Machine-learning estimates for materials that may not exist

* BLiNb in Pmma, neutral boron vacancy, B-rich: ML-r2SCAN defect formation energy 2.50 eV
* PPtSi in Pbca: ML-r2SCAN effective mass of holes 0.289 m₀
* CoGeNd in P4/nmm, (100) surface plane: ML-RPBE RPBE ΔE_ads(*Cl) -2.38 eV
* FeP2(010)/trigonal SiO2(10-11), lattice match 3: ML-r2SCAN+rVV10 with HSE06 band edges valence band offset of FeP2 with respect to SiO2 3.09 eV
* N6Th3W in Cmc2_1: an ML model of an optimally tuned hybrid with spin-orbit coupling predicted energy gap 3.22 eV
* amorphous Hf58Al29Ti7Si6 oxide: ML-r2SCAN+rVV10 (remark: a learned potential made the glass) elastic modulus (E) 144 GPa
* magnesium molybdate in Pnma: ML-r2SCAN electron effective mass 7.0 m₀
* Bi(0001)/W2C(101) (ζ-Fe2N type) stack: ML-r2SCAN+rVV10 (remark: this method failed a lab check) work of separation W_sep 1.67 J/m^2
* As-Si glass (16 at.% Si, balance As): an ML model of a learned potential mass per unit volume 4.16 g/cm³
* B4Ca2GaRh4 in Fmmm, (010) surface plane: ML-r2SCAN electron work function 3.17 eV
* CaF2(110)/AlInP2(001) [zincblende (100)]: ML-r2SCAN+rVV10 with HSE06 band edges valence band offset of CaF2 with respect to AlInP2 -5.09 eV
* Ho3Ru8Sb8Tb in I4/mmm: ML-r2SCAN ΔEf -0.58 eV/atom
* PtSn2 in Pnnm, (110) surface plane: ML-r2SCAN surface energy 0.77 J/m^2
* Ir(001)/SrO-terminated SrTiO3(001) (cubic perovskite type) stack: ML-r2SCAN+rVV10 with HSE06 band edges barrier height ΦBn 1.02 eV
* AgCu3Te4Ti in P-43m, (111) surface plane, from the bulk band edges: ML-HSE06 ionization energy 5.18 eV
* junction between AlSb and GaAs0.8125Sb0.1875 on GaAs0.9375Sb0.0625(001): ML-HSE06 + SOC (remark: this method failed a lab check) valence band offset of AlSb with respect to GaAs0.8125Sb0.1875 0.41 eV
* B4NbTa in P6/mmm: ML-r2SCAN plasma frequency 8.15 eV
* Ni2YF7 in C2/c, (11-1) surface: ML-r2SCAN ionization energy 7.44 eV
* Se16Th7Ti in P1, selenium vacancy hopping, ion charge: -2, path: the easiest: ML-HSE06 on a learned potential's paths migration barrier Em 1.02 eV
* tantalum niobium lanthanum oxide glass (Nb/(Ta+Nb+La) = 0.43, La/(Ta+Nb+La) = 0.14): ML-r2SCAN+rVV10 (remark: a learned potential made the glass) density (d) 5.99 g/cm³
* CaCdS2 in R-3m, P on S's site: an ML model of the study of a defect (r2SCAN+rVV10, against HSE06's band edges) (remark: further charges may be stable) E_form (mid-gap Fermi level, growth conditions favoring the defect) 1.22 eV
* O2SeY2 in Pnma, (210) surface plane: ML-r2SCAN+rVV10 surface energy 0.96 J/m^2
* CoAl(110)/C(0001) (graphite structure) stack: ML-r2SCAN+rVV10 (remark: this method failed a lab check) work of separation W_sep 0.39 J/m^2
* Ge-Hf-O glass (cation ratio Ge:Hf = 71:29): ML-r2SCAN+rVV10 (remark: a learned potential made the glass) elastic modulus (E) 70 GPa
* CuMoPtTaZr2 in P4/mmm: ML-r2SCAN predicted energy gap 0.00 eV
* AuF7SnSr in Pc: ML-r2SCAN predicted energy gap 1.38 eV
* Cu9Rh4Sr11 in Cmmm, (110) surface plane: ML-r2SCAN electron work function 2.39 eV
* TiMoC2 in R-3m: ML-r2SCAN bulk modulus K 314 GPa
* O24Sb3Sc11 in Pnma: ML-r2SCAN (remark: without LO-TO splitting) highest Γ-point phonon frequency 806 cm⁻¹
* AlV3 in P2_1/m: ML-r2SCAN, quasi-harmonic to first order average linear CTE at 300 K (r2SCAN) 8.8 10⁻⁶/K
* NPtScZr2 in I4/mcm: ML-r2SCAN predicted energy gap 0.00 eV
* InGaAs2(110) covered by NbRh3: ML-r2SCAN interface energy E_int 0.70 J/m^2